Learned estimates of DFT results for known or invented materials:

[ML-r2SCAN] Ba2 N4 Sr1 W1 (Fddd): maximum polar LO phonon wavenumber = 880 cm^-1
[ML-r²SCAN+rVV10 and r²SCAN] Cl2 Cr1 O2 (P21/c): maximum polar LO phonon wavenumber = 1120 cm^-1
[ML-r2SCAN] AgCd2InS4 (Pmn21): maximum polar LO phonon wavenumber = 332 cm^-1
[ML-r²SCAN and r²SCAN+rVV10] O17 Sn15 Ti1 (Pmm2): maximum polar LO phonon wavenumber = 742 cm^-1
[ML-r2SCAN] Li2 O6 Si1 Te1 (Pnn2): maximum polar LO phonon wavenumber = 996 cm^-1
[ML-r²SCAN+U and PBEsol+U] Cu4 O5 W1 (C2): maximum polar LO phonon wavenumber = 908 cm^-1
[ML-r2SCAN] As2 Ni4 Sb2 Zr3 (I-42m): maximum polar LO phonon wavenumber = 274 cm^-1
[ML-r²SCAN and r²SCAN+rVV10] Ca1 Cd2 Hg2 Se5 (I-4m2): maximum polar LO phonon wavenumber = 258 cm^-1